These calculated values have been blurred a little, so none is exact

crystal & space group & system & method & remark & result \\
\hline
rutile TiO$_2$ & - & Nb$_\text{Ti}$ & approximate HSE & sensitive to the host's soft mode & charge-state transition level (+1/0) under the CBM -0.23 eV \\
hexagonal BN & - & Ta hopping between interstitial positions, doubly positive, unpaired electrons: 3 & approximate r²SCAN & - & migration energy for two-dimensional diffusion in the (0 0 1) plane 1.19 eV \\
wurtzite AlN & P6$_3$mc, No. 186 & Li$_\text{Al}$-Li$_\text{Al}$ associate & approximate HSE & Li_Al–Li_Al can rearrange into a lower defect & charge-state transition level (-2/-3) referenced to the VBM 2.65 eV \\
zinc-blende ZnS & - & vacancy-mediated Cu diffusion on the Zn sublattice, triply negative & approximate r²SCAN & The guest and the vacancy have formal charges of one sign, so they may repel, and be kept together only by the definition & ΔE$_m$ for 3D migration 1.03 eV \\